ML-DFT (r2SCAN) predicts that an amorphous SiO2–HfO2 dielectric stack incorporating a layer of Nd–Bi–O with cation fractions of 75% Nd and 25% Bi (remark: a learned potential made the glass; this method failed a lab check; the HfO2 is largely crystalline) has a threshold shift of -0.657 V.
ML-r2SCAN with HSE06's shift gives non-crystalline Ga21Ge41Si27Te11 (remark: a learned potential made the glass; this method failed a lab check) a predicted Tauc gap of 0.71 eV.
ML-r2SCAN+rVV10 with HSE06 band edges gives the WSi2(110)–single-layer α-In2Se3 (tetrahedral In down) interface (remark: this method failed a lab check) an electron barrier of 0.15 eV.
ML-r2SCAN with HSE06 band edges gives Eu on Na's site in K2Na2NpO4 [C2/m] (in the growth that favours it most) (remark: further charges may be stable) a formation energy with Fermi level in mid gap of 0.80 eV.
ML-DFT (r2SCAN) predicts that TbCoSn2Pd8Au2 [P3, trigonal] has a formation energy of -0.44 eV per atom.
ML-DFT (r2SCAN) predicts that an isolated Ba solute atom in Al [Fm-3m, cubic] has a heat of solution from its element of 3.25 eV.
ML-r2SCAN+rVV10 gives Im-3m Li(100) on Cmc21 Zn2PN3(100) (remark: this method failed a lab check) a work of separation of 1.78 J/m².
ML-r2SCAN+rVV10 predicts that non-crystalline (Al2O3)0.307(SnO2)0.575(WO3)0.118 (remark: a learned potential made the glass) has a Young's modulus of 135 GPa.